Machine-learning estimates for materials that may not exist (not first-principles results).

## amorphous aluminum hafnium oxynitride (Al0.76Hf0.24O1.119N0.334)
ML-r2SCAN+rVV10 results
remark: a learned potential made the glass
material density: 5.13 g/cm³

## amorphous Sc42Si38Fe20 oxide
ML-r2SCAN+rVV10 results
remark: a learned potential made the glass
material density: 3.38 g/cm³

## amorphous Ti39Zr36Nb25 oxide
ML-r2SCAN+rVV10 results
remark: a learned potential made the glass
material density: 4.72 g/cm³

## a-Ta0.54Zr0.34W0.12O2.39
ML-r2SCAN+rVV10 results
remark: a learned potential made the glass
material density: 6.74 g/cm³

## a-Te0.65Ge0.2Ga0.15
ML-r2SCAN+rVV10 results
remark: a learned potential made the glass
material density: 5.37 g/cm³

## a-Se0.7Sb0.11As0.1Te0.09
ML-r2SCAN+rVV10 results
remark: a learned potential made the glass
material density: 4.75 g/cm³

## amorphous Se46Ge36Ga18 oxide
ML-r2SCAN+rVV10 results
remark: a learned potential made the glass
material density: 4.12 g/cm³

## a-Ba0.5In0.2Sn0.19Zn0.11O1.29
ML-r2SCAN+rVV10 results
remark: a learned potential made the glass
material density: 5.88 g/cm³

## a-B0.59Mg0.26Si0.11P0.04O1.47
ML-r2SCAN+rVV10 results
remark: a learned potential made the glass
material density: 2.29 g/cm³

## a-Ta0.55Zn0.33Si0.12O1.94
ML-r2SCAN+rVV10 results
remark: a learned potential made the glass
material density: 6.67 g/cm³

## a-B0.69Y0.18Al0.13
ML-r2SCAN results
remark: a learned potential made the glass
material density: 4.36 g/cm³

## a-Te0.69Al0.22Sr0.09O1.8
ML-r2SCAN+rVV10 results
remark: a learned potential made the glass
material density: 5.02 g/cm³

## a-Se-Ag-S (10 at.% Ag and 10 at.% S, balance Se)
ML-r2SCAN+rVV10 results
remark: a learned potential made the glass
material density: 4.63 g/cm³

## a-Si0.93B0.07O1.96
ML-r2SCAN+rVV10 results
remark: a learned potential made the glass
material density: 2.17 g/cm³

## Fe0.77B0.12Co0.11 amorphous alloy
ML-r2SCAN results
remark: a learned potential made the glass
material density: 7.59 g/cm³

## a-Te0.36Sb0.26Se0.22Si0.16
ML-r2SCAN+rVV10 results
remark: a learned potential made the glass
material density: 4.87 g/cm³

## a-Sb0.67Te0.33
ML-r2SCAN+rVV10 results
remark: a learned potential made the glass
material density: 6.07 g/cm³

## Mg0.84Si0.12Zn0.04Ox glass
ML-r2SCAN+rVV10 results
remark: a learned potential made the glass
material density: 3.03 g/cm³

## W0.59Ge0.33Zn0.08 amorphous alloy
ML-r2SCAN+rVV10 results
remark: a learned potential made the glass
material density: 14.02 g/cm³

## amorphous zirconium aluminum hafnium oxynitride (Zr0.45Al0.29Hf0.26O0.742N0.742)
ML-r2SCAN+rVV10 results
remark: a learned potential made the glass
material density: 6.28 g/cm³

## amorphous In62Bi34Al4 oxide
ML-r2SCAN+rVV10 results
remark: a learned potential made the glass
material density: 7.38 g/cm³

## amorphous Si61Mo39
ML-r2SCAN results
remark: a learned potential made the glass
material density: 6.41 g/cm³

## a-In0.54Zn0.39Zr0.07O1.34
ML-r2SCAN+rVV10 results
remark: a learned potential made the glass
material density: 6.37 g/cm³

## amorphous Si74Nb23La3 oxide
ML-r2SCAN+rVV10 results
remark: a learned potential made the glass
material density: 2.81 g/cm³